A fitted model's guesses for materials that may not exist (not calculations).

## K2CeAs2O6 in P-3m1
ML-r²SCAN with spin–orbit coupling results
conduction-band spin splitting Δc: 0.0 meV

## PtGe/GaAs(110) stack
ML-r²SCAN with HSE06 band edges results
remark: this method failed a lab check
ΦBp: 0.49 eV

## SrPaWO6 in P-31c
ML-r²SCAN shifted to the HSE06 gap results
estimated energy difference ΔE (absorption onset minus band gap): 0.091 eV

## SrCuCrS3 in Cmcm
ML-DFT-HSE06 results
estimated minimum direct band gap: 1.26 eV

## RhAuSb4 in C2/c
ML-r²SCAN+rVV10 results
atomization energy per atom: 3.68 eV per atom

## Ca2NbCu in P4/mmm
ML-DFT-r2SCAN results
absorptive part of the interband relative permittivity at 1.25 eV: 28.0

## In0.25Ga0.75As0.5P0.5/Al0.375Ga0.625As on GaAs(001)
ML-HSE06 with spin–orbit coupling results
estimated band gap Eg of In0.25Ga0.75As0.5P0.5: 1.54 eV

## AgAuH3 in C2/m
ML-DFT-r2SCAN results
electronic polarizability: 10.1 Å³ per formula unit